Estimated by a model fitted to DFT

According to ML-estimated r²SCAN, In_i diffusion in rutile germania (space group No. 136) (charge state +1) has a migration barrier of 0.62 eV. According to estimated HSE, an aluminum divacancy in alpha-aluminum oxide (remark: shallow levels aren't counted) has a (+3/+2) defect level above the top of the valence band of 0.12 eV. At the ML-HSE level, As on Zr's site next to interstitial Co in monoclinic ZrO2 (space group P21/c) shows a complex binding energy (Fermi level at the host's own trapped hole's level, energy released on pairing) of 0.12 eV. At the ML-predicted HSE level, a defect pair of a Co interstitial defect and a Na interstitial defect in diamond-cubic germanium (remark: shallow levels aren't counted) shows a (+2/0) defect level above the top of the valence band of 0.65 eV. According to surrogate r²SCAN, Zr migration by the interstitial mechanism in SiC (space group P63mc) (4H, charge +2) has a migration barrier of 2.41 eV. At the ML-HSE level, a defect pair of a S dopant on an O site and a W dopant on a Hf site in HZO (space group No. 7) (an ordered alloy) shows a complex binding energy (S_O^{0} + W_Hf^{+1} ⇌ (S_O–W_Hf)^{+1}, energy released on pairing) of 0.67 eV. At the ML-predicted r²SCAN level, As migration by the interstitial mechanism in ZnO (space group P63mc) (wurtzite, charge +1) shows a migration barrier of 0.94 eV. According to estimated r²SCAN, V_O-mediated C_O diffusion in bixbyite scandia (space group No. 206) (charge state -2) has a migration barrier of 2.96 eV. According to ML-predicted r²SCAN, Si_i diffusion in hexagonal lanthana (space group No. 164) (charge state +2) has a migration barrier of 1.53 eV. According to estimated HSE, a defect pair of a F dopant on an O site and a Mn dopant on a Ga site in β-gallium(III) oxide (space group No. 12) has a complex binding energy (Fermi level at the host's own trapped hole's level, energy released on pairing) of -0.78 eV. At the ML-estimated HSE level, a defect pair of a Si dopant on an Al site and an O interstitial defect in wurtzite aluminum nitride shows a complex binding energy (p-type limit, EF = Ev, energy released on pairing) of -0.29 eV. According to ML-predicted HSE, Na on Ga's site next to S on Sb's site in zinc-blende GaSb (space group F-43m) has a complex binding energy (Na_Ga^{-2} + S_Sb^{+1} ⇌ (Na_Ga–S_Sb)^{-1}, energy released on pairing) of 1.28 eV. At the ML-HSE level, Ga on P's site next to P on In's site in zinc-blende InP (space group F-43m) shows a complex binding energy (neutral pair from neutral constituents, energy released on pairing) of 2.5 eV. At the ML-estimated HSE level, a defect pair of a B dopant on a Mg site and a C dopant on an O site in rock-salt magnesium oxide shows a complex binding energy (EF = Ev + Eg/2, energy released on pairing) of 2.4 eV. According to ML-predicted HSE, a defect pair of a H interstitial defect and a Si self-interstitial in diamond cubic silicon has a complex binding energy (neutral pair from neutral constituents, energy released on pairing) of 2.33 eV. According to estimated HSE, Li on W's site next to P on Se's site in 2H-WSe2 (space group P63/mmc) (remark: shallow levels aren't counted) has a (+1/0) defect level below the bottom of the conduction band of 1.45 eV.